Surrogate-model predictions

Q: What does estimated r2SCAN+rVV10 give for Pm-3m YPt3(110) on R-3m LiRhO2(10-14) (remark: this method failed a lab check: work of separation)?
A: The work of separation (WoS) is 2.3 J m-2.

Q: What does estimated r2SCAN+rVV10 give for Pm-3m NdHg(111) on Pa-3 PdSb2(100)?
A: The work of separation (WoS) is 1.95 J m-2.

Task: estimate the estimated r2SCAN+rVV10 result for the hexagonal ruthenium(10-10)/tetragonal hafnium silicate (101) interface (remark: this method failed a lab check: work of separation).
Answer: work of separation (WoS) 1.71 J m-2

Q: What does estimated r2SCAN+rVV10 give for the cubic trinickel silicide (110)/cubic indium oxide (110) interface (remark: this method failed a lab check: work of separation)?
A: The work of separation (WoS) is 2.96 J m-2.

Task: estimate the estimated r2SCAN+rVV10 result for Pb(001) on SnO2(101) (rutile structure) (remark: this method failed a lab check: a work of adhesion's change between two substrates).
Answer: interfacial cleavage energy 1.02 J m-2

Task: estimate the estimated r2SCAN+rVV10 result for the rhombohedral Bi2Te2Se(0001)/cubic zinc sulfide (111)A interface.
Answer: work of separation (WoS) 0.26 J m-2

Task: estimate the estimated r2SCAN+rVV10 result for the orthorhombic Ti9Se2(010)/cubic osmium monosilicide (100) interface (remark: this method failed a lab check: work of separation).
Answer: work of separation (WoS) 3.63 J m-2

Q: What does estimated r2SCAN+rVV10 give for the tantalum nitride (10-11) [P-62m]/cubic potassium selenide (110) interface (remark: this method failed a lab check: work of separation)?
A: The work of separation (WoS) is 1.14 J m-2.

Task: estimate the estimated r2SCAN+rVV10 result for the tetragonal titanium aluminide (001)/tetragonal Si3Ge(112) [diamond structure (110)] interface (remark: this method failed a lab check: work of separation).
Answer: work of separation (WoS) 4.06 J m-2

Q: What does estimated r2SCAN+rVV10 give for Pm-3m HoTl(111) on Cmcm ScSi(010)?
A: The work of separation (WoS) is 1.87 J m-2.

Task: estimate the estimated r2SCAN+rVV10 result for La(111) on SiC(110) (zinc blende structure) (remark: this method failed its lab check).
Answer: interfacial cleavage energy 2.95 J m-2

Task: estimate the estimated r2SCAN+rVV10 result for the hexagonal scandium diboride (10-11)/cubic VTc(100) interface.
Answer: work of separation (WoS) 4.65 J m-2

Q: What does estimated r2SCAN+rVV10 give for the hexagonal tantalum diboride (10-12)/cubic YZn(100) interface?
A: The work of separation (WoS) is 3.66 J m-2.

Q: What does estimated r2SCAN+rVV10 give for P-3m1 Ti2O(10-10) on Fm-3m KCl(100) (remark: this method failed a lab check: work of separation)?
A: The work of separation (WoS) is 0.52 J m-2.

Task: estimate the estimated r2SCAN+rVV10 result for P63/mmc V2AlC(10-10) on Fm-3m ScSb(100).
Answer: work of separation (WoS) 1.21 J m-2

Q: What does estimated r2SCAN+rVV10 give for P-31c Ti3O(10-10) on R-3m Sr3P2O8(0001) (remark: this method failed a lab check: work of separation)?
A: The work of separation (WoS) is 1.07 J m-2.

Task: estimate the estimated r2SCAN+rVV10 result for P-3m1 Er2O2Se(0001) on Fm-3m CaTe(100).
Answer: work of separation (WoS) 0.51 J m-2

Task: estimate the estimated r2SCAN+rVV10 result for the orthorhombic scandium monogermanide (111)/tetragonal copper aluminum disulfide (110) interface (remark: this method failed a lab check: work of separation).
Answer: work of separation (WoS) 1.18 J m-2

Task: estimate the estimated r2SCAN+rVV10 result for Sr(111) on MgCO3(10−14) (calcite structure) (remark: this method failed a lab check: a work of adhesion's change between two substrates).
Answer: interfacial cleavage energy 0.57 J m-2

Task: estimate the estimated r2SCAN+rVV10 result for R-3m Bi4Se3(0001) on R-3m Bi3Se4(0001).
Answer: work of separation (WoS) 0.39 J m-2

Task: estimate the estimated r2SCAN+rVV10 result for the rhombohedral NaInSe2(10-14)/cubic strontium zirconate (100) interface.
Answer: work of separation (WoS) 1.2 J m-2

Task: estimate the estimated r2SCAN+rVV10 result for AgMg(110)/Si-terminated pentamolybdenum trisilicide (110) (W5Si3 structure) (remark: this method has passed no lab check, and failed one on pairs that react).
Answer: interfacial cleavage energy 2.01 J m-2

Q: What does estimated r2SCAN+rVV10 give for the tetragonal molybdenum disilicide (101)/hexagonal cobalt(0001) interface?
A: The work of separation (WoS) is 4.23 J m-2.

Task: estimate the estimated r2SCAN+rVV10 result for the tetragonal dimolybdenum boride (211)/hexagonal ruthenium(10-10) interface.
Answer: work of separation (WoS) 5.72 J m-2

Q: What does estimated r2SCAN+rVV10 give for the tetragonal molybdenum dioxide (100)/tetragonal Ta5Ge3(101) interface?
A: The work of separation (WoS) is 3.14 J m-2.

Task: estimate the estimated r2SCAN+rVV10 result for the trigonal platinum ditelluride (0001)/tetragonal lead chlorofluoride (001) interface (remark: this method failed a lab check: work of separation).
Answer: work of separation (WoS) 0.23 J m-2

Q: What does estimated r2SCAN+rVV10 give for the hexagonal thallium(0001)/hexagonal SrAs(10-10) interface (remark: this method failed a lab check: work of separation)?
A: The work of separation (WoS) is 0.92 J m-2.

Q: What does estimated r2SCAN+rVV10 give for the trigonal platinum disulfide (0001)/cubic cesium zirconium chloride (111) interface?
A: The work of separation (WoS) is 0.27 J m-2.

Task: estimate the estimated r2SCAN+rVV10 result for lithium(110)/niobium carbide (110) (rock salt structure) (remark: this method has passed no lab check, and failed one on pairs that react).
Answer: interfacial cleavage energy 2.76 J m-2

Q: What does estimated r2SCAN+rVV10 give for the trigonal calcium metaantimonate (11-20)/rhombohedral indium fluoride (0001) interface?
A: The work of separation (WoS) is 1.02 J m-2.

Q: What does estimated r2SCAN+rVV10 give for the monoclinic lead sesquioxide (100)/cubic zinc selenide (110) interface?
A: The work of separation (WoS) is 0.84 J m-2.

Q: What does estimated r2SCAN+rVV10 give for the rhombohedral Ti5Al2C3(0001)/cubic LaMg3(110) interface?
A: The work of separation (WoS) is 2.59 J m-2.